# Properties predicted by machine learning for real and hypothetical materials (not simulated directly)

## amorphous Al2O3–SiO2–CaO (32.5 mol% Al2O3, 55.6 mol% SiO2, 11.9 mol% CaO)
ML-DFT-r2SCAN results
remark: a learned potential made the glass
form. energy: -3.06 eV atom⁻¹

## AgAlS2 (110) (I-42d), from the bulk band edges
ML-DFT-r2SCAN results
ionization potential (IP): 6.34 eV

## Tl3AsO3 (R3m)
ML-r²SCAN+rVV10 results
CBM effective mass: 0.46 m_e

## I-42m Cu2ZnGeSe4(001) on Fm-3m PbSe(100)
ML-r²SCAN+rVV10 with HSE06 band edges results
E_v(Cu2ZnGeSe4) - E_v(PbSe): -0.12 eV